ML-r2SCAN+rVV10 shifted to the HSE06 gap gives AgCl3Pb (space group Cm) a long-wavelength Δn of 0.06.
ML-r2SCAN+rVV10 shifted to the HSE06 gap predicts that Sn4TeSe3 (space group R3m) has a long-wavelength Δn of 0.18.
ML-r2SCAN shifted to the HSE06 gap predicts that Fr6O8OsTe (space group I4/mmm) has a long-wavelength Δn of 0.08.
ML-r2SCAN shifted to the HSE06 gap predicts that KZn2AsH2 (space group P21/m) has a long-wavelength Δn of 0.26.
ML-r2SCAN+rVV10 shifted to the HSE06 gap predicts that KCuGa2Se4 (space group I-4) has a long-wavelength Δn of 0.10.
ML-r2SCAN shifted to the HSE06 gap predicts that AlO6U2 (space group P4_2/mnm) has a long-wavelength Δn of 0.13.
ML-r2SCAN shifted to the HSE06 gap predicts that KSF (space group P6_3mc) has a long-wavelength Δn of 0.0024.
ML-r2SCAN+rVV10 shifted to the HSE06 gap predicts that C8H4Cu2ClP5 (space group C2/c) has a long-wavelength Δn of 0.25.
ML-r2SCAN+rVV10 shifted to the HSE06 gap predicts that Cl2F4SeTl2 (space group Cc) has a long-wavelength Δn of 0.25.
ML-r2SCAN+rVV10 shifted to the HSE06 gap gives C2H8Br2Si2 (space group Pbca) a long-wavelength Δn of 0.04.
ML-r2SCAN+U+rVV10 shifted to the HSE06 gap predicts that Br6CrRb3 (space group P2_1/c) has a long-wavelength Δn of 0.007.
ML-r2SCAN shifted to the HSE06 gap with spin–orbit coupling gives SrMgBiI (space group P-42m) a long-wavelength Δn of 0.08.
ML-r2SCAN+rVV10 shifted to the HSE06 gap gives ordered ZnSe0.75S0.25 (space group Pmn2_1) a long-wavelength Δn of 0.007.
ML-r2SCAN+rVV10 shifted to the HSE06 gap predicts that C7H8Mo2OSe2 (space group P-1) has a long-wavelength Δn of 0.4.
ML-r2SCAN+rVV10 shifted to the HSE06 gap predicts that ordered Cs0.75Li0.25Cl (space group Cmmm) has a long-wavelength Δn of 0.006.
ML-r2SCAN+rVV10 shifted to the HSE06 gap gives NaAgThBr6 (space group P42nm) a long-wavelength Δn of 0.017.
ML-r2SCAN shifted to the HSE06 gap predicts that F7KMg2Tl2 (space group I4/mmm) has a long-wavelength Δn of 0.012.
ML-r2SCAN+rVV10 shifted to the HSE06 gap gives HfS5Sr2Zn (space group Cmc2_1) a long-wavelength Δn of 0.11.
ML-r2SCAN shifted to the HSE06 gap gives Ag3F6Fr (space group P1) a long-wavelength Δn of 0.6.
ML-r2SCAN shifted to the HSE06 gap gives K3SF7 (space group Cm) a long-wavelength Δn of 0.05.
ML-r2SCAN+rVV10 shifted to the HSE06 gap predicts that C20H30I8O8 (space group P-1) has a long-wavelength Δn of 0.5.
ML-r2SCAN shifted to the HSE06 gap gives B2Cs2O5 (space group C2/c) a long-wavelength Δn of 0.09.
ML-r2SCAN+rVV10 shifted to the HSE06 gap predicts that BiCs2NdS4 (space group P2/m) has a long-wavelength Δn of 0.17.
ML-r2SCAN+rVV10 shifted to the HSE06 gap predicts that CuKSe3Zr (space group Cmcm) has a long-wavelength Δn of 0.6.
ML-r2SCAN+rVV10 shifted to the HSE06 gap gives As2Cl12Cs8I6W3 (space group P3m1) a long-wavelength Δn of 0.11.
ML-r2SCAN+rVV10 shifted to the HSE06 gap gives B14ClH10N3Se (space group P-1) a long-wavelength Δn of 0.15.
ML-r2SCAN+rVV10 shifted to the HSE06 gap predicts that PaRb3S6Sr2 (space group C2/m) has a long-wavelength Δn of 0.04.
ML-r2SCAN shifted to the HSE06 gap predicts that K2Na6O8PtSe3 (space group P2_1/c) has a long-wavelength Δn of 0.11.
ML-r2SCAN+U+rVV10 shifted to the HSE06 gap gives Ti3SBr4Cl3 (space group P3) a long-wavelength Δn of 0.17.
ML-r2SCAN+rVV10 shifted to the HSE06 gap gives Ac2Rb3ScTe6 (space group C2/m) a long-wavelength Δn of 0.15.
ML-r2SCAN shifted to the HSE06 gap gives Y2Ag2O2SeS (space group P4mm) a long-wavelength Δn of 0.04.
ML-r2SCAN shifted to the HSE06 gap predicts that VO2F (space group C2) has a long-wavelength Δn of 0.3.